Surrogate-model predictions

With ML-predicted r²SCAN+rVV10, we obtain for P-6m2 MoC(10-10) on I4/mcm Ni2B(101) a W_sep of 4.5 J/m².
Calculations on CsCl-type PrMg (100) with a tantalum nitride (10-10) [P-6m2] overlayer with ML-predicted r²SCAN+rVV10 yield a W_sep of 2.7 J/m².
With ML-predicted r²SCAN+rVV10, we obtain for P6/mmm YSi2(10-11) on Pbcn Mo2C(010) a W_sep of 3.4 J/m².
With ML-predicted r²SCAN+rVV10, we obtain for orthorhombic bismuth oxysulfide (011) with a hexagonal silicon nitride (0001) overlayer a W_sep of 1.6 J/m².
Calculations on P6/mmm LaZn5(10-10) on I41/amd YSi2(001) with ML-predicted r²SCAN+rVV10 yield a W_sep of 2.6 J/m².
Calculations on C2/c SnNb2O6(001) on R3c LiNbO3(11-20) with ML-predicted r²SCAN+rVV10 yield a W_sep of 1.4 J/m².
Calculations on a scandium (0001)/rutile-type silica (110) stack with ML-predicted r²SCAN+rVV10 (remark: this method failed a lab check: a work of adhesion's change between two substrates) yield a W_sep of 2.6 J/m².
With ML-predicted r²SCAN+rVV10, we obtain for a lead (111)/VSi-terminated trivanadium silicide (001) stack (remark: this method has passed no lab check, and failed one on pairs that react) a W_sep of 2.1 J/m².
With ML-predicted r²SCAN+rVV10, we obtain for α-NaFeO2-type potassium bismuth sulfide (10-14) with a tetragonal Ba2ZrO4 (001) overlayer a W_sep of 0.9 J/m².
Calculations on orthorhombic zinc chloride (010) with a hexagonal tungsten carbide (10-10) overlayer with ML-predicted r²SCAN+rVV10 (remark: this method failed a lab check: work of separation) yield a W_sep of 0.6 J/m².
With ML-predicted r²SCAN+rVV10, we obtain for P4/nmm InBi(001) on P63/mmc Re(10-10) a W_sep of 2.2 J/m².
Calculations on Im-3m W(110) on F-43m AlSb(110) with ML-predicted r²SCAN+rVV10 (remark: this method failed a lab check: work of separation) yield a W_sep of 2.6 J/m².
Calculations on tetragonal strontium disulfide (001) with a D03 triiron silicide (100) overlayer with ML-predicted r²SCAN+rVV10 (remark: this method failed a lab check: work of separation) yield a W_sep of 2.7 J/m².
Calculations on rhombohedral lanthanum aluminate (01-12) with a tetragonal TiGa3 (001) overlayer with ML-predicted r²SCAN+rVV10 (remark: this method failed a lab check: work of separation) yield a W_sep of 1.7 J/m².
Calculations on rhombohedral KDyS2 (0001) with an orthorhombic Zr2Se (010) overlayer with ML-predicted r²SCAN+rVV10 (remark: this method failed a lab check: work of separation) yield a W_sep of 0.3 J/m².
With ML-predicted r²SCAN+rVV10, we obtain for cubic SrMg (100) with a cubic titanium nitride (100) overlayer a W_sep of 1.4 J/m².
With ML-predicted r²SCAN+rVV10, we obtain for trigonal magnesium iodide (0001) with a tetragonal rubidium azide (100) overlayer a W_sep of 0.2 J/m².
Calculations on cubic calcium oxide (100) with an orthorhombic Bi2TeO6 (010) overlayer with ML-predicted r²SCAN+rVV10 yield a W_sep of 1.1 J/m².
Calculations on P6/mmm CoSn(10-10) on P-6m2 GaSe(0001) with ML-predicted r²SCAN+rVV10 (remark: this method failed a lab check: work of separation) yield a W_sep of 0.6 J/m².
With ML-predicted r²SCAN+rVV10, we obtain for cubic scandium nitride (100) with a tetragonal Cu2HgSiTe4 (001) overlayer a W_sep of 0.9 J/m².
Calculations on cubic gallium arsenide (110) with a hexagonal rhenium (0001) overlayer with ML-predicted r²SCAN+rVV10 (remark: this method failed a lab check: work of separation) yield a W_sep of 2.6 J/m².
Calculations on Pm-3m YB6(110) on Fm-3m CsH(100) with ML-predicted r²SCAN+rVV10 (remark: this method failed a lab check: work of separation) yield a W_sep of 1.1 J/m².
With ML-predicted r²SCAN+rVV10, we obtain for trigonal hafnium disulfide (0001) with a tetragonal tungsten monoboride (001) overlayer (remark: this method failed a lab check: work of separation) a W_sep of 0.6 J/m².
Calculations on Fm-3m GeTe(111) on R-3 BaSnF6(11-20) with ML-predicted r²SCAN+rVV10 yield a W_sep of 0.3 J/m².